Machine-learning estimates, not calculations

formula & system & theory & remark & result \\
\hline
monoclinic Ga2O3 & 1NN complex of Cd at a site normally held by Ga with Mo at a site normally held by Ga & surrogate HSE06 & shallow levels aren't counted & location of ε(+2/+1) above the valence band edge 1.73 eV \\
monoclinic HfO2 & 1NN complex of the Na_i defect with the Sc-on-Hf substitution & ML-estimated HSE06 & shallow levels aren't counted & 0/-1 transition level relative to the CBM (downward) 0 eV \\